# Properties predicted by machine learning for possibly hypothetical materials (not simulated directly)

Calculations on WTe3 (space group P21/m) with ML-PBEsol yield an electrical resistivity at 300 K of 95 μΩ·cm. With ML-r²SCAN+rVV10 with HSE06 band edges, we obtain for the Ag(001)/BeAl₂O₄(101) interface a Schottky barrier height for electrons of 4.69 eV. Calculations on sodium chloride (space group Pm3̄m, no. 221) with ML-r²SCANh yield a low-frequency dielectric constant of 15.2. With ML-r²SCAN, we obtain for a neutral Y vacancy in Y2AgN3 (space group P6/mmm) (Y-rich) a formation energy E_f of 7.30 eV. With ML-r²SCAN with HSE06 band edges, we obtain for Cl on O's site in CaGeO3 (space group Pnma) (remark: further charges may be stable) a (+/0) defect level above the top of the valence band of 3.91 eV. Calculations on I-42m Cu2CdSnTe4(001) on P63/mmc Ti(0001) with ML-r²SCAN+rVV10 (remark: this method failed a lab check) yield an ideal work of separation (W_sep) of 2.64 J m-2. With ML-r²SCAN, we obtain for InIr₃B (space group R3̄m, no. 166) an estimated VBM–CBM gap of 0.00 eV. With ML-r²SCAN, we obtain for BiThHf₂(112̄1) (space group P6₃/mmc, no. 194) a work function of 3.50 eV. With ML-HSE06 with spin–orbit coupling, we obtain for the In₀.₁₂₅Ga₀.₈₇₅As₀.₆₂₅Sb₀.₃₇₅–ZnS₀.₂₅Se₀.₇₅ heterointerface on a (001) InP substrate (remark: this method failed a lab check) a conduction-band edge of ZnS₀.₂₅Se₀.₇₅ above that of In₀.₁₂₅Ga₀.₈₇₅As₀.₆₂₅Sb₀.₃₇₅ of 0.24 eV. With ML-r²SCAN, we obtain for Lu₃Nb₃N (space group Fd3̄m, no. 227) a shear modulus of 52 GPa. With ML-r²SCAN, we obtain for LiPb3UO6 (space group R-3c) a shear modulus of 23.8 GPa. Calculations on Y0.5Bi0.5ScO3/KTa0.5Sb0.5O3 on CaSnO3(001) with an ML model of a dielectric-dependent hybrid with spin–orbit coupling (remark: this method failed a lab check) yield a conduction-band edge of KTa₀.₅Sb₀.₅O₃ above that of Y₀.₅Bi₀.₅ScO₃ of -0.39 eV. With ML-r²SCAN+rVV10, we obtain for Al₂GeTe(110) (space group I4̄2d, no. 122) a surface energy of 0.81 J m-2. Calculations on Fe5Ni5Si6 (space group Amm2) with ML-PBEsol yield a shear modulus of 91 GPa. With ML-r²SCAN+rVV10, we obtain for a-Se-Y-Si (35 at.% Y and 27 at.% Si, balance Se) (remark: a learned potential made the glass) a mass density ρ_m of 4.62 g/cm3. With ML-r²SCAN+U and HSE06, we obtain for Ca2CoPoO6 (space group P21/c) a high-frequency dielectric constant of 4.97. With ML-r²SCAN+rVV10 with HSE06 band edges, we obtain for P6/mmm LaGa2(0001) on P-3m1 MgBr2(0001) (remark: this method failed a lab check) a Schottky barrier height for electrons of 0.16 eV. With ML-r²SCAN, we obtain for Sn₅Au₃La₂ (space group Cmc2₁, no. 36) a shear modulus of 24.4 GPa. Calculations on Mn₃TaHf₂ (space group P3̄m1, no. 164) with ML-PBEsol yield a bulk modulus B_0 of 209 GPa. Calculations on the (103) surface of ScPaGe2O8 (space group I-4m2) with ML-r²SCAN yield a surface energy of 1.14 J m-2. Calculations on Hf6Ru5Pt (space group P312) with ML-r²SCAN yield an estimated VBM–CBM gap of 0.00 eV. With ML-r²SCAN+rVV10 with HSE06 band edges, we obtain for the Al(111)/tetragonal zirconia-type ZrO₂(001) interface a Schottky barrier height for electrons of 0.92 eV. Calculations on SbInO₂ (space group P6₃/mmc, no. 194) with ML-r²SCAN yield a ΔH_f of -1.30 eV/atom. Calculations on SiO₂/HfO₂ (amorphous, oxide dipole layer with Ba/Ca = 50/50) with ML-r²SCAN (remark: a learned potential made the glass; this method failed a lab check; the HfO2 is largely crystalline) yield a gate threshold voltage shift of -1.181 V. With ML-r²SCAN+rVV10 with HSE06 band edges, we obtain for single-layer MoSi₂N₄/IrTe₂ (remark: this method failed a lab check) a Schottky barrier height for electrons of 1.37 eV. Calculations on MgCoCl₄ (space group C2/m, no. 12) with ML-r²SCAN+U+rVV10 yield an effective mass of electrons of 19.8 m_0. Calculations on ZnMgY₂ (space group P4/mmm, no. 123) with ML-r²SCAN, from the Fermi surface yield a ⟨ħω_p⟩ of 3.33 eV. Calculations on PtZn₂O₄(001) (space group P4₁22, no. 91) (from the bulk band edges) with ML-HSE06 yield an ionisation energy of 6.61 eV. With ML-r²SCAN, we obtain for largely disordered NiZr/a-ZrO₂ (remark: a learned potential made the glass) a rigid work of separation of 4.23 J m-2. With ML-r²SCAN, we obtain for PuZnCd₂O₆ (space group R3, no. 146) an average lattice thermal conductivity κ_L at 300 K without isotope scattering (Boltzmann transport equation, r2SCAN) of 2.49 W/(m K). Calculations on an isolated Hf solute atom in gallium (space group I4/mmm, no. 139) with ML-r²SCAN yield a solution enthalpy referenced to the pure solute element of -0.93 eV. Calculations on Tl₂Hg₁₃ (space group R3̄m, no. 166) with ML-r²SCAN yield a ΔH_f of 0.01 eV/atom.